Ba2CaCd2HgO6 in P4/mmm, #123 | ML-r²SCAN and HSE06 | ion-clamped dielectric constant 4.27
SiN2 (2L) | ML-r²SCAN+rVV10 (remark: this method failed a lab check) | work of adhesion 0.412 J m⁻²
amorphous Si96Al4 oxynitride with 31% N | ML-r²SCAN+rVV10 (remark: a learned potential made the glass) | energy of formation -2.27 eV atom⁻¹
Na3HTe in P63/mmc, #194 | ML-HSE | estimated energy band gap 3.36 eV